intermetallic PdSnAu (Pca2₁, #29) | ML-r2SCAN meta-GGA | E_form (SOC) -0.28 eV per atom
Ca3MnSi2Ge6O32 (P4/n) | ML-r2SCAN+rVV10 | cohesive energy 4.91 eV per atom
Ag3P2NF10 (Cm) | ML-r2SCAN+rVV10 and r2SCAN | highest LO frequency of the IR-active modes 1079 cm^-1
magnesium tantalum nitride (MgTa₂N₄) (Cmcm, #63) | ML-r2SCAN meta-GGA | E_form (SOC) -1.23 eV per atom